Surrogate-model predictions for known or invented materials (not calculations)

When oxygen vacancy migration in Zr4TaAsO13 (P-1, no. 2) (ion charge: 2, path: the easiest) is calculated with ML-HSE06 on a learned potential's paths, the migration energy is 1.0 eV.
We ran ML-r2SCAN and HSE06 on Mg2Si3O8 (C2/m, no. 12) and found that its high-frequency dielectric constant is 2.9.